Estimated by a model fitted to DFT

surrogate r2SCAN+rVV10 run on KNbO3(100)/cubic PbTiO3(100) finished: ideal work of separation (W_sep) = 1.09 J/m²
surrogate r2SCAN+rVV10 run on In(001)/MgTe2(100) (remark: this method failed a lab check: work of separation) finished: ideal work of separation (W_sep) = 0.55 J/m²
surrogate r2SCAN+rVV10 run on Pd7Se4(100)/NiGe(101) finished: ideal work of separation (W_sep) = 2.47 J/m²
surrogate r2SCAN+rVV10 run on Cr(100)/Dy2O3(110) (remark: this method failed a lab check: work of separation) finished: ideal work of separation (W_sep) = 1.87 J/m²
surrogate r2SCAN+rVV10 run on Ni3Sn4(20-1)/TmAu(100) finished: ideal work of separation (W_sep) = 2.83 J/m²
surrogate r2SCAN+rVV10 run on MnBi(10-10)/BaMg2Bi2(0001) (remark: this method failed a lab check: work of separation) finished: ideal work of separation (W_sep) = 0.64 J/m²
surrogate r2SCAN+rVV10 run on NiTe2(0001)/Cr(110) finished: ideal work of separation (W_sep) = 2.23 J/m²
surrogate r2SCAN+rVV10 run on CuAl2(101)/TaSb2(20-1) finished: ideal work of separation (W_sep) = 1.57 J/m²